Neural-network predictions for possibly hypothetical materials:

formula & space group & functional & average volume per atom [Å³ per atom] \\
\hline
Mg$_{4}$CdS$_{5}$ & R3m & ML-r²SCAN+rVV10 & 22.8 \\
InGa4Fe5Pd9 & R-3m & ML-DFT (r2SCAN) & 14.4 \\
ScOs$_{2}$Sb & Fm$\bar{3}$m & ML-DFT (r2SCAN) & 16.2 \\
WRh$_{9}$Ga$_{2}$ & P4/mmm & ML-DFT (r2SCAN) & 13.9 \\
Tl$_{3}$Ba$_{2}$PaSe$_{6}$ & C2/m & ML-r²SCAN+rVV10 & 33.0 \\
CaPbSc$_{2}$Si$_{2}$S$_{2}$ & P6$_{3}$/mmc & ML-DFT (r2SCAN) & 21.9 \\
Cd2NiGeF8 & Cmmm & ML-DFT (r2SCAN) & 14.0 \\
ZrCaAs & Pnma & ML-DFT (r2SCAN) & 23.3 \\
La$_{4}$ZnInAg$_{3}$Sb$_{10}$ & I$\bar{4}$2m & ML-r²SCAN+rVV10 & 27.0 \\
Mg$_{2}$LaWO$_{6}$ & C2/m & ML-r²SCAN+U & 12.2 \\
Zn2TiTe4 & C2/m & ML-DFT (r2SCAN) & 27.7 \\
Al$_{9}$Ge$_{4}$Bi$_{2}$As$_{6}$Ru$_{3}$ & Cm & ML-DFT (r2SCAN) & 21.3 \\
Ge$_{5}$NiRu$_{4}$ & P4/mmm & ML-DFT (r2SCAN) & 13.7 \\
Ca$_{2}$IrIn & R$\bar{3}$m & ML-DFT (r2SCAN) & 27.5 \\
BaRhGe & P2$_{1}$/c & ML-DFT (r2SCAN) & 26.6 \\
TiMo2N4 & Cmc21 & ML-DFT (r2SCAN) & 10.3 \\